# Values estimated by a neural network for real and hypothetical materials (not calculations)

Calculations on monoclinic Mo₂Zr₄Ge₃N₃ (space group C2/c, no. 15) with ML-r²SCAN yield a cohesive energy of 6.0 eV/atom.

With ML-r²SCAN, we obtain for orthorhombic Co₃ZrSc₂N₃ (space group Amm2, no. 38) a longitudinal sound speed of 7.5 km/s.